These calculated values have been blurred a little, so none is exact

crystal & symmetry & case & theory & remark & result \\
\hline
HfO2 & P21/c & Mg migration by the vacancy mechanism, monoclinic, on Hf's site, paired with a vacancy of Hf, charge -6 & approximate r2SCAN & The guest and the vacancy have formal charges of one sign, so they may repel, and be kept together only by the definition & hopping barrier for long-range diffusion (along [0 0 1]) 2.25 eV \\
3C-SiC & - & single H interstitial with the C_Si substitutional defect as its nearest neighbour & approximate HSE06 & - & complex binding energy with E_F at the valence band's top 1.38 eV \\